Approximate values from a learned model for materials that may not exist.

When the (110) facet of AgMg$_{2}$AlS$_{4}$ (I$\bar{4}$2m, no. 121) (from the bulk band edges) is calculated with ML-hybrid DFT (HSE06), the electron affinity χ is 3.21 eV.